Estimates, from a fitted model

For each compound: ML-estimated atomic volume [Å³]; ML-estimated Debye temperature [K]; ML-estimated melting point [kelvins]; ML-estimated compression modulus [gigapascals]; ML-estimated modulus of rigidity [GPa]
Pr₃TaS₂O₄F₂: 16.1 342 1900 109 55
CsNd₂AgSe₄: 29 193 1500 42.5 22
Rb2MgCr2H4O10 (P-1): 13.3 311 800 28.2 16
K₂LiV₅H₁₀O₁₉: 11.3 365 660 29.9 17
Sr₁.₉₂Ba₀.₀₈NaIO₆: 13.8 400 1700 89 46
BaNiSbF: 22 224 1300 58 25
Sm3Al6Ga4: 19.8 348 1400 76 46
Cs1.9Li0.1HfCu3F12: 16.5 239 1100 29.1 19
Se₂I₇N₂F₅: 28 114 370 10.9 5.3
Li0.15H4C5IN3.85OCl: 13.9 204 460 9.9 5.2
iron monoantimonide: 17.7 315 1300 84 57
Mn(ClO₃)₂: 15.4 242 400 15.0 11
CFeH₆NO₅W: 9.8 339 710 39.5 19
In₂GeC₂Rh₅: 13.8 326 1500 194 73
BV2GaO8: 12.4 460 1100 67 36
Al₀.₉Ga₀.₁F₃: 10.9 603 1200 41.3 63
Ba4Sm4Mn3IrO15: 14.8 339 1900 117 55
V2BiHoO8: 13.7 353 1600 118 43
BiP₄C₆Cl₉O₁₆: 18.5 214 500 12.3 7.7
GaH9C3: 10.2 268 290 8.4 5.1
Ag₂H₁₂PtC₄S₄O₈: 11.7 223 470 17.4 8
Sr5Co2: 40 144 760 17.0 6.7
C4H2CrO4As: 14.1 291 730 19.6 11
tetragonal ReHO₄ (I4₁/a): 13.3 216 510 19.8 11